Predictions of a model fitted to DFT for materials that may not exist:

ML-r²SCAN predicts that a (10-1) slab of Sc6SnAs2Se3 in C2/m, No. 12 has a work function of 3.51 eV.

ML-r²SCAN gives the neutral point defect Vac_Ni in AuBe5-type HfNi5 (nickel-rich environment) a formation energy of 1.34 eV.

ML-r²SCAN predicts that NaLi2TlZnGeS5 in P-1, No. 2 has an estimated band gap of 2.77 eV.

ML-r²SCAN+rVV10 gives B-H-P-N glass (39 at.% H, 8 at.% P and 4 at.% N, balance B, mass density 2.464 g cm⁻³) (remark: a learned potential made the glass) a Young's modulus of 313 GPa.

ML-r²SCAN gives zinc germanium gallium oxide glass (Zn0.52Ge0.28Ga0.2O1.38) (remark: a learned potential made the glass) a static dielectric constant of 11.1.

ML-HSE06 with spin-orbit coupling where it matters, averaged at 300 K, over all directions gives BaCu2HfS4 in I222, No. 23 a mean hole mass in HSE06 of 0.60 mₑ.

ML-r²SCAN gives glassy Mo-Ge-Co-Mg (16 at.% Ge, 14 at.% Co and 10 at.% Mg, balance Mo) (remark: a learned potential made the glass) a formation energy of 0.18 eV/atom.

ML-HSE06+SOC gives the interface of Ga0.4375In0.5625P with Al0.4375In0.5625As, strained to Ge (110) (remark: this method failed a lab check) a hole barrier from the first layer into the second of -0.44 eV.

ML-r²SCAN+rVV10 predicts that C2/m Ga2O3(100) on R-3m Bi2Te2Se(0001) (remark: this method failed a lab check) has a work of separation of 0.31 J/m².

ML-r²SCAN gives Ba2Sr7 in P-31m, No. 162 an estimated band gap of 0.00 eV.

ML-r²SCAN gives La2Au3Ga5 in Ibam, No. 72 a resistivity at 300 K of 36.2 μΩ cm.

ML-r²SCAN predicts that the (100) surface of ScZr7 in Immm has a surface energy of 1.72 J/m2.

ML-DD-RSH-CAM gives the point defect N_Sb in Al2SbAs in P-4m2, No. 115 (remark: further charges may be stable) a transition level above valence band (0/-1) of 1.13 eV.

ML-HSE06 gives Mg3Ga3TaSi2O14 in P321, No. 150 an estimated band gap of 5.68 eV.

ML-HSE06 predicts that SiLaAlON glass (26.7 at.% Si, 8.5 at.% La, 1.9 at.% Al, 51 at.% O and 12 at.% N) (remark: a learned potential made the glass) has an estimated gap with tail states of 4.69 eV.

ML-HSE06+SOC gives In0.25Al0.75Sb/GaAs on InP(001) (remark: this method failed a lab check) a hole barrier from the first layer into the second of 0.44 eV.

ML-r²SCAN+rVV10 with HSE06 band edges gives the orthorhombic RuGa2(111)/cubic CeO2(110) interface a valence offset (film less substrate) of 3.00 eV.

ML-r²SCAN+rVV10 predicts that a (100) slab of Cu2ZnSiO4 in P21/m, No. 11 has an ionization potential of 4.94 eV.

ML-r²SCAN gives a (150) slab of MnPtBi in Cmcm, No. 63 a work function of 4.15 eV.

ML-r²SCAN predicts that the Zn_Ni + Ni_Zn antisite pair in Zn10Fe3Ni4 in P-3m1, No. 164 (charge: 0) has an energy to exchange two nearby atoms of 0.05 eV.

ML-r²SCAN predicts that zinc boron oxide glass (Zn0.66B0.34O1.17) (remark: a learned potential made the glass) has a static dielectric constant of 9.6.

ML-r²SCAN predicts that Ni3Sb2 in C2/m, No. 12 has a plasma frequency of 4.38 eV.

ML-HSE06 gives SmBi2O4Br in P4/mmm an electronic permittivity of 5.16.

ML-HSE06+SOC gives the interface of Al0.8125In0.1875As with Al0.4375Ga0.5625As0.75P0.25, strained to InP (001) (remark: this method failed a lab check) an electron barrier from the first layer into the second of -0.12 eV.

ML-r²SCAN gives a (100) slab of ZrTa3C3As2 in P2/m, No. 10 a surface energy of 0.37 J/m2.

ML-r²SCAN+rVV10 with HSE06 band edges gives Zn(0001) on Ti-terminated PbTiO3(100) an electron barrier of 0.76 eV.

ML-r²SCAN predicts that Sc3ZrN in P3m1, No. 156 has a bulk modulus of 90 GPa.

ML-r²SCAN on a learned potential's paths predicts that barium interstitial migration in Ba14La7V2Cr3Rh14 in I4/mmm, No. 139 (path: the easiest) has a migration barrier of 0.49 eV.

ML-r²SCAN gives C9H11NO6S in P-1, No. 2 an electronic permittivity by r2SCAN of 2.74.

ML-r²SCAN+rVV10 predicts that amorphous tantalum calcium oxynitride (Ta0.8Ca0.2O1.1N0.733) (remark: a learned potential made the glass) has a formation energy of -2.38 eV/atom.

ML-HSE06+SOC predicts that the interface of Mg0.3125Hg0.6875Se with AlSb0.375As0.625, strained to InP (001) (remark: this method failed a lab check) has an electron barrier from the first layer into the second of 1.30 eV.

ML-r²SCAN predicts that Sc4AsTeSe2 in P2/m, No. 10 has a shear modulus of 49 GPa.